Estimated by a model fitted to DFT

With ML-r2SCAN, we obtain for diffusing Si interstitials [-2] in α-Al2O3 a migration enthalpy of 1.93 eV.

With surrogate r2SCAN, we obtain for In_C with a neighbouring V_C [+1] in 4H-SiC a kinetic barrier to long-range diffusion of 5.13 eV.

Calculations on O-site I with an adjacent O vacancy carrying total charge +3 in Sc2O3 [Ia-3] (bixbyite) with surrogate HSE06 yield a migration barrier of 2.26 eV.

Calculations on the Mo_Ca–V_Ca complex [-2] in CaF2 (fluorite-type) with ML-predicted HSE06 yield a kinetic barrier to long-range diffusion of 2.26 eV.